Estimated by a model fitted to DFT

alpha-alumina (R-3c), Nb–Mg defect pair (Nb(Al)–Mg(Al)) by ML-estimated HSE06 => E_b (positive means attraction) for neutral pair from neutral constituents 4.94 eV
bixbyite indium oxide (Ia-3), Y–Sc defect pair (Y(In)–Sc(In)) by ML-HSE06 => E_b (positive means attraction) for n-type limit, E_F = E_c 0.05 eV